CeW2Pd2C (P4/mmm), (113) surface | ML-r2SCAN | surface energy 2.00 J/m^2
intermetallic LiScNiPb (F$\bar{4}$3m, no. 216) | ML-r2SCAN | incompressibility 88 GPa